Estimates, from a fitted model

ML-estimated band gap [eV]:
GaSBr is 3.61
Al2Tl2S5 is 2.48
Si0.1Ge0.9Te is 0.69
CaC4.8B1.2 is 1.96
Ge0.25Si0.75Sn6O8 is 2.36
Hg3AsSe4I0.94F0.06 is 2.12
NaYCdSe3 is 2.48
Cu2Ga2O5 is 2.72
Zn0.4Ge0.6Se is 1.54
BiON2Br (No. 11) is 2.54
IrCoC3O3 is 2.50
Zn4.5FeSn0.5O7 is 2.58
Na2Zn5As3.84Sb0.16 is 1.01
Fe0.98Ga0.02I2 is 4.58
Mg0.94Cd0.06As4 is 1.09
Rb2SrCr2O7.2S0.8 is 2.81
Tl4GeTe4 is 0.73
CdZrEuSe4 is 1.69
Pb0.9Sr0.1S is 0.91
NaP2O6 is 7.47
BeK2SiO4 is 6.67
Cd0.94Hg0.06Se (No. 186) is 1.52
MoFeBrO4 (No. 129) is 1.81
Tb0.9Gd0.1H3 is 2.41
EuO2 is 2.31
ScMgCoS4 (No. 62) is 1.65
Ga2CaAs2O7 is 4.30
Cd2.91Hg0.09As2 is 0.22
FeGa2.9Al0.1 is 0.41
NaGeP is 1.25
Na0.25Li0.75SbTe2 is 0.37
Cd5Te4Br2O12 is 3.64